# Properties predicted by machine learning for possibly hypothetical materials

When Ti6Ru6SbP5 (space group P-62m) is calculated with ML-r2SCAN+rVV10, the bulk modulus K is 226 GPa.
When rhombohedral ZnPtF6(01-12) on a hexagonal TiB2(10-11) substrate, lattice match 3 is calculated with ML-r2SCAN+rVV10 (remark: this method failed a lab check), the interfacial work of separation is 2.37 J/m2.
We ran ML-HSE06 hybrid DFT on KCaSb (space group Pna21) and found that its estimated band-gap energy is 2.25 eV.
When tetragonal NbRu(110)/rhombohedral KNdTe2(0001), lattice match 2 is calculated with ML-r2SCAN+rVV10 with HSE06 band edges (remark: this method failed a lab check; 4f levels left out), the electron Schottky barrier is 1.65 eV.